Surrogate-model predictions

ML-estimated r2SCAN+rVV10 run on K(110) bonded to MgF2(101) (remark: this method failed a lab check: a work of adhesion's change between two substrates) finished: work of separation = 0.4 J/m²
ML-estimated r2SCAN+rVV10 run on CuPd(110) bonded to TiN(110) (remark: this method has passed no lab check, and failed one on pairs that react) finished: work of separation = 3.3 J/m²
ML-estimated r2SCAN+rVV10 run on chalcopyrite CaGeN2(001) covered by orthorhombic Ru4Si3(001) (remark: this method failed a lab check: work of separation) finished: work of separation = 2.6 J/m²
ML-estimated r2SCAN+rVV10 run on zinc-blende ZnTe(100) covered by tetragonal MgSiAs2(001) finished: work of separation = 1.3 J/m²
ML-estimated r2SCAN+rVV10 run on Pnma SrZrO3(001) on Pa-3 PtP2(110) finished: work of separation = 1.4 J/m²
ML-estimated r2SCAN+rVV10 run on L21 Co2FeSi(110) covered by cubic Pd3Sn(100) finished: work of separation = 3.7 J/m²
ML-estimated r2SCAN+rVV10 run on Pm-3m NdCd(110) on R-3m SrSn2As2(0001) finished: work of separation = 1.1 J/m²
ML-estimated r2SCAN+rVV10 run on rhombohedral Bi(0001) covered by hexagonal Zr5Ge3(0001) finished: work of separation = 2 J/m²
ML-estimated r2SCAN+rVV10 run on cubic Fe(100) covered by rhombohedral Pt2Te3(0001) finished: work of separation = 1.7 J/m²
ML-estimated r2SCAN+rVV10 run on I4/mcm V5Si3(100) on R-3c IrF3(10-11) (remark: this method failed a lab check: work of separation) finished: work of separation = 4.5 J/m²
ML-estimated r2SCAN+rVV10 run on tetragonal TeO2(101) covered by orthorhombic Ca2Si(100) finished: work of separation = 2.7 J/m²
ML-estimated r2SCAN+rVV10 run on orthorhombic Ba2PdF6(100) covered by fcc Pt(110) (remark: this method failed a lab check: work of separation) finished: work of separation = 1 J/m²
ML-estimated r2SCAN+rVV10 run on chalcopyrite CuAlTe2(110) covered by cubic NiMnSb(110) (remark: this method failed a lab check: work of separation) finished: work of separation = 1.5 J/m²
ML-estimated r2SCAN+rVV10 run on hexagonal GaN(10-10) covered by CsCl-type TmTl(110) (remark: this method failed a lab check: work of separation) finished: work of separation = 2.5 J/m²
ML-estimated r2SCAN+rVV10 run on cubic LaRh2(111) covered by cubic SrHg(111) finished: work of separation = 2.2 J/m²
ML-estimated r2SCAN+rVV10 run on Nb(110) bonded to Ti-terminated Ti2SC(0001) (remark: this method has passed no lab check, and failed one on pairs that react) finished: work of separation = 4.2 J/m²